Machine-learning estimates, not calculations

{"formula": "m-HfO2", "case": "nearest-neighbour configuration of Mg on the Hf sublattice and the O_i defect", "xc": "estimated HSE06", "remark": "shallow levels aren't counted", "charge transition level (-2/-4) below the conduction band minimum [eV]": 2.65}
{"formula": "A-La2O3", "case": "extra Cu atom between lattice sites next to a single Re atom replacing La", "xc": "ML-estimated HSE06", "remark": "shallow levels aren't counted", "E_C − ε(+4/+3) [eV]": 3.63}
{"formula": "cubic GaAs", "case": "Li replacing a Ga atom paired with Si in place of one Ga atom", "xc": "ML-estimated HSE06", "remark": "shallow levels aren't counted", "distance of the 0/-1 level below the conduction band [eV]": 1.29}
{"formula": "wurtzite AlN", "case": "nearest-neighbour configuration of interstitial Na and Sc at a site normally held by Al", "xc": "surrogate HSE06", "remark": "shallow levels aren't counted", "transition level below conduction band (+1/-1) [eV]": 0.39}